Machine-learning estimates, not calculations

Calculations on a complex of In in place of one La atom and Li at a La site in rhombohedral LaAlO3 in R-3c with ML-estimated HSE06 (remark: shallow levels aren't counted) yield a ε(+1/0) − E_V of 0.37 eV.

With estimated HSE, we obtain for Be incorporated on the B sublattice next to the vanadium interstitial in c-BN (remark: shallow levels aren't counted) a transition level above valence band (+1/0) of 3.82 eV.